These calculated values have been blurred a little, so none is exact

| Compound | Space group | Case | Method | Remark | Result |
|---|---|---|---|---|---|
| quartz (SiO2) | P3221 | 1NN complex of the Mg-on-Si substitution with a single N atom replacing O | approximate HSE06 | Mg_Si–N_O(-3) may not be converged; Mg_Si–N_O can rearrange into a lower defect | stabilization energy of the pair in Mg_Si(-2) + N_O(-1) → Mg_Si–N_O(-3) -2.03 eV |
| θ-Al2O3 | - | F on O's site next to N on O's site | approximate HSE06 | - | transition level above valence band (+2/+1) 0.51 eV |
| w-AlN | - | nearest-neighbour configuration of the S-on-N substitution and the Li_Al substitutional defect | approximate HSE06 | - | 0/-1 level relative to the VBM 1.44 eV |
| Si-I | - | Si vacancy next to a Si vacancy | approximate HSE06 | - | neutral complex dissociation energy 2.28 eV |